In place of calculations or measurements, all entries below give a machine-learned model's estimate of what the named method would yield. Some random noise has been added.

The ML-predicted r2SCAN+rVV10 relaxed separation energy per unit area for Nb(110) on GaN(10-10) (wurtzite structure) with 10.7 atoms of Si per square nanometre trapped beneath the film (remark: this method failed its lab check) is 2.55 J/m2.
At the ML-predicted r2SCAN+rVV10 level, the relaxed interfacial work of separation for Ti(0001) deposited over Mg at 8.9 atoms per nm² on ScN(001) (rock salt structure) (remark: this method failed its lab check) is 1.6 J/m².
What does ML-predicted r2SCAN give for the work of separation of the Au(111)/SrMoO4(001) (scheelite structure) junction incorporating Ti at 13.8 atoms per nm² (remark: not checked against measurements)? 3.01 J/m².
Density functional theory with ML-predicted r2SCAN+rVV10 puts the separation energy per unit area (after relaxation, impurity kept on the side that minimizes the energy) for a layer of Au(111) on a substrate of rutile-type RuO2(110) with 6.8 Cr atoms per square nanometre sandwiched between them (remark: this method has passed no lab check, and failed one on pairs that react) at about 1.5 J/m².
